| Compound | Theory | Remark | Ideal work of separation [J m⁻²] |
|---|---|---|---|
| NiAl (110) deposited on B-terminated HfB$_2$ (0001) | ML-r2SCAN+rVV10 | this method failed a lab check | 4.06 |
| RuAl(110) on YTaO4(010) (M′-fergusonite structure) | ML-r2SCAN+rVV10 | this method failed a lab check | 0.88 |
| Pt (001) deposited on Ta-terminated Ta$_2$B (001) | ML-r2SCAN+rVV10 | this method failed a lab check | 6.30 |
| Hf (0001) deposited on B-terminated ZrB$_2$ (0001) | ML-r2SCAN+rVV10 | this method failed a lab check | 6.49 |
| Ce (111) deposited on HfN (001) | ML-r2SCAN+rVV10 | this method failed a lab check | 2.48 |
| Cd(0001) on TiSi-ended Ti5Si3(10−11) (Mn5Si3 structure) | ML-r2SCAN+rVV10 | this method failed a lab check | 1.89 |
| Ni (001) deposited on Ta-terminated Ta$_2$N (10$\bar{1}$1) | ML-r2SCAN+rVV10 | this method failed a lab check | 5.14 |
| K (110) deposited on Sr-terminated SrVO$_3$ (001) | ML-r2SCAN+rVV10 | this method failed a lab check | 0.45 |
| Cr(110) on Y2Si2O7(111) (thortveitite structure) | ML-r2SCAN+rVV10 | this method failed a lab check | 1.55 |
| Fe (110) deposited on TaSi$_2$ (0001) | ML-r2SCAN+rVV10 | this method failed a lab check | 4.77 |
| Ni (001) deposited on Ti-terminated TiB$_2$ (0001) | ML-r2SCAN+rVV10 | this method failed a lab check | 5.72 |
| Ta (110) deposited on β-silicon nitride-structured Si$_3$N$_4$ (0001) | ML-r2SCAN+rVV10 | this method failed a lab check | 3.37 |